Rough figures, taken from calculations and perturbed at random

{"formula": "hexagonal GaN", "case": "Al_Ga–V_N center", "xc": "approximate HSE06", "binding energy Eb for neutral pair from neutral constituents (> 0 is attractive) [eV]": -0.47}
{"formula": "hexagonal BN", "case": "Mg_B–V_N center", "xc": "approximate HSE06", "binding energy Eb for Fermi level at the conduction band minimum (> 0 is attractive) [eV]": 2.55}
{"formula": "Ge-I", "case": "As_Ge–N_Ge center", "xc": "approximate HSE06", "binding energy Eb for Fermi level in the middle of the gap (> 0 is attractive) [eV]": 1.31}
{"formula": "Si2N2O", "sg": "Cmc21", "case": "C on N's site next to a vacancy of N", "xc": "approximate HSE06", "remark": "C_N–v_N(+1) can rearrange into a lower defect; C_N–v_N(0) can rearrange into a lower defect; C_N–v_N can rearrange into a lower defect", "charge-state transition level (+/0) referenced to the VBM [eV]": 1.44}
{"formula": "wurtzite AlN", "sg": "P63mc, No. 186", "case": "Ca_Al–V_Al center", "xc": "approximate HSE06", "remark": "Ca_Al–v_Al(-4) may not be converged; Ca_Al–v_Al can rearrange into a lower defect; v_Al can rearrange into a lower defect", "binding energy Eb for Ca_Al′ + V_Al′′′ -> (Ca_Al-V_Al)′′′′ (> 0 is attractive) [eV]": -1.15}
{"formula": "diamond cubic Si", "sg": "Fd-3m", "case": "C on Si's site next to Zn on Si's site", "xc": "approximate HSE06", "binding energy Eb for C_Si^{×} + Zn_Si^{×} -> (C_Si-Zn_Si)^{×} (> 0 is attractive) [eV]": 0.74}
{"formula": "HfZrO4", "sg": "Pc", "case": "Mg on Hf's site next to W on Hf's site, an ordered alloy", "xc": "approximate HSE06", "charge-state transition level (0/−) referenced to the VBM [eV]": 3.43}
{"formula": "4H-SiC", "sg": "P63mc, No. 186", "case": "Ge_Si–F_i center", "xc": "approximate HSE06", "binding energy Eb for neutral pair from neutral constituents (> 0 is attractive) [eV]": 0.16}
{"formula": "wurtzite BeO", "sg": "P63mc, No. 186", "case": "H_i–H_i center", "xc": "approximate HSE06", "charge-state transition level (2+/0) referenced to the VBM [eV]": 4.1}
{"formula": "zinc-blende InP", "sg": "F-43m, No. 216", "case": "S_P–H_i center", "xc": "approximate HSE06", "binding energy Eb for Fermi level at the valence band maximum (> 0 is attractive) [eV]": -0.26}
{"formula": "quartz (SiO2)", "sg": "P3221, No. 154", "case": "H_i–H_i center", "xc": "approximate HSE06", "remark": "the host may rearrange around H_i–H_i(-2)", "binding energy Eb for H_i′ + H_i′ -> (H_i-H_i)′′ (> 0 is attractive) [eV]": -0.33}
{"formula": "wurtzite ZnO", "sg": "P63mc, No. 186", "case": "F_O–N_O center", "xc": "approximate HSE06", "binding energy Eb for F_O^{•} + N_O′ -> (F_O-N_O)^{×} (> 0 is attractive) [eV]": 0.62}
{"formula": "GaSb", "sg": "F-43m, No. 216", "case": "oxygen interstitial migration, zinc-blende, q = 0", "xc": "approximate HSE06", "migration barrier in all three dimensions [eV]": 1.45}
{"formula": "rutile SnO2", "sg": "P42/mnm, No. 136", "case": "In_Sn–H_i center", "xc": "approximate HSE06", "binding energy Eb for neutral pair from neutral constituents (> 0 is attractive) [eV]": 2.75}
{"formula": "HfSiO4", "sg": "I41/amd", "case": "He migration by the interstitial mechanism, zircon-type, charge 0", "xc": "approximate r2SCAN", "ΔEm ([0 0 1] direction) [eV]": 0.32}
{"formula": "cubic Y2O3", "case": "Ge_Y defect", "xc": "approximate HSE06", "remark": "some electrons of Ge_Y(-2) may be the host's own", "charge-state transition level (−/2−) referenced to the VBM [eV]": 5.29}